Estimates, from a fitted model

# ML-estimated band gap [eV]
Na₀.₅Ag₀.₅GaO₂: 2.82
Be(CrSe₂)₂: 1.20
V₂Cd₂.₄Mg₀.₆O₈: 3.08
Cu₂As₆SO₁₉: 2.92
Tl2InRhSe4: 0.81
Mg(ScO2)2: 5.87
Bi₂CdSe₄: 0.63
BaBiTe₂.₉₆Se₀.₀₄ [P2₁2₁2₁, no. 19]: 0.31